Compound	Method	Remark	Formation energy [eV/atom]
Sb<sub>55</sub>Sn<sub>45</sub> glass	ML-r²SCAN+rVV10	a learned potential made the glass	0.11